ML estimates for materials that may not exist (not simulated directly):

a (101)-oriented V14MoAl surface (P4/mmm, No. 123) was studied in ML-BEEF-vdW, on RPBE's structures, where its adsorption energy of H by BEEF-vdW equals -0.83 eV.
Within ML-hybrid DFT (HSE06), TlGeSe3 (P-1, No. 2) is found to have a predicted band gap of 1.74 eV.
Within ML-r²SCAN+rVV10, rhombohedral RbSmO2 (0001) on a trigonal La2O2Se (0001) substrate (remark: this method failed a lab check) is found to have a work of separation of 0.19 J/m².
SrCu2Cl6 (C2/m, No. 12) was studied in ML-r²SCAN+U, where its formation energy equals -1.41 eV per atom.
Within ML-DFT (r2SCAN), DyRu3C (Pm-3m) is found to have a plasma frequency of 4.73 eV.
Within ML-r²SCAN+rVV10 with HSE06 band edges, the Cd (0001)/Al2SiO5 (101) interface is found to have an electron barrier of 2.43 eV.
a (11-2)-oriented BaSr2TaS7 surface (Cm, No. 8) (from the bulk band edges) was studied in ML-r²SCAN+rVV10, where its ionization potential equals 4.87 eV.
a-Si0.51Mg0.31Ca0.18OxNy (N/(N+O) = 0.52) was studied in ML-r²SCAN+rVV10 (remark: a learned potential made the glass), where its Young's modulus equals 135 GPa.
Within ML-DFT (r2SCAN), a (221)-oriented Sc2Mn3Nb2Al2In3 surface (Pmma, No. 51) is found to have a work function of 4.09 eV.
Within ML-r²SCAN+U, SrCr2O4 (Pmmn, No. 59) is found to have a hole mass of 6.4 m_e.
Within ML-DFT (r2SCAN), a-BOxNy (N/(N+O) = 0.15) (remark: a learned potential made the glass) is found to have a static dielectric constant of 3.84.
HgIn4SnAs6 (I-42d, No. 122) was studied in ML-HSEsol, where its formation energy equals -0.23 eV per atom.
Within ML-r²SCAN+rVV10, the Rh (111)/MgO (001) interface (remark: this method failed a lab check) is found to have a work of separation of 0.99 J/m².
K4ZrS4 (P-1, No. 2) was studied in ML-r²SCAN+rVV10, where its hole mass equals 7.8 m_e.
Within ML-HSEsol, NaTi(HF2)F4 (P-1, No. 2) is found to have a predicted band gap of 7.08 eV.
BaNiH4 (Cmc21) was studied in ML-DFT (r2SCAN), where its shear modulus equals 24.1 GPa.